These calculated values have been blurred a little, so none is exact.

In this work, the segregation energy per defect for a Σ27(115) grain boundary in Rh with substitutional F at both the loose and tight sites at the approximate DFT-r2SCAN level is -1.63 eV.
The approximate DFT-r2SCAN data give the segregation energy at the deepest site for Sb in the Al matrix (T = 400 K) as about -0.9 eV.
Here the segregation energy (from the interior of In0.5Al0.5As) for interstitial Cu at the In0.5Al0.5As/In0.5Ga0.5As(001) interface (1.44×10¹⁴ cm⁻²) is given by approximate DFT-HSE06 as about -0.1 eV.
Checked the approximate DFT-HSE06 metastable transition level below conduction band (0/-1) for the (H_i–Li_Be) defect complex in wurtzite beryllium oxide and got about 2.73 eV.
Using approximate DFT-r2SCAN, we find that the transition level above valence band (+1/0) for the (Y_Al–Hf_Al) defect complex in alpha-alumina (R-3c, No. 167) is 5.0 eV.
Note that the approximate DFT-r2SCAN binding energy (positive if they attract) (Zn_Al(-1) + Zr_Al(+1) → Zn_Al–Zr_Al(0)) for the (Zr_Al–Zn_Al) defect complex in α-alumina (R-3c, No. 167) is 0.9 eV.
The approximate PBE0 data give the transition level above valence band (+3/+2) for the point defect W_In in IGZO (InGaZnO4) (P2/m, No. 10, chemically ordered alloy) (remark: W_In(+3) may not be converged) as 2.60 eV.
For a CoSi/AlAs(001) Schottky junction (remark: this method failed a lab check: a barrier's change between two contacts on one III–V crystal; this method failed a lab check: a barrier's change between two nitrides or other such compounds on Si or Ge), the hole barrier expected from approximate r2SCAN with HSE06 band edges is 1.12 eV.
The approximate r2SCAN (VASP, relaxed) prediction for the segregation energy from the bulk of the Se dopant occupying Si site 1 in layer 5 of an amorphous Ti0.50(Si,Ge)0.50 contact to Si0.5Ge0.5 (2 Ge and 2 Si nearest neighbors, sample 2) is about -0.28 eV.
For the metastable transition level above valence band (+2/+1) for the (Si_Ga–Se_As) defect complex in zinc-blende gallium arsenide, the approximate DFT-r2SCAN value is about 0.6 eV.
For interstitial Ni (Ni_i) diffusion in zinc-blende ZnTe (F-43m, No. 216, neutral charge state), the approximate DFT-r2SCAN migration barrier (in all three dimensions) is 0.42 eV.
The value we adopt for the approximate HSE06 (VASP, unrelaxed, k points: 2) shift of the electron barrier of As substituting for Si in plane 5 (site 1, 4 Si neighbors) at the a-Ti0.50Si0.50/Si interface, sample 11 is about -0.67 eV.
